Output of a DFT surrogate (not simulated directly).

Ba$_{2}$Y$_{2}$O$_{5}$ (Pbam) / ML-HSEsol / estimated E$_{gap}$ 4.3 eV
Li$_{16}$BeFe$_{8}$B$_{7}$S$_{32}$ (C2) / ML-HSE06 / estimated E$_{gap}$ 1.2 eV
H$_{18}$C$_{24}$SN$_{3}$Cl$_{9}$O$_{2}$ (Pc) / ML-HSE06 / estimated E$_{gap}$ 3.8 eV
Al$_{3}$BO$_{6}$ (P$\bar{1}$) / ML-HSE06 / estimated E$_{gap}$ 7.2 eV
TiGeF6 (P1) / ML-HSE06 / estimated E$_{gap}$ 5.0 eV
Te$_{3}$Ga$_{4}$As$_{6}$ (C222) / ML-HSE06 / estimated E$_{gap}$ 0.9 eV
C$_{3}$H$_{4}$N$_{4}$ (Pma2) / ML-HSE06 / estimated E$_{gap}$ 4.9 eV
Li6Zn6MoSe9S (P-1) / ML-G0W0 with spin-orbit coupling / estimated E$_{gap}$ 1.5 eV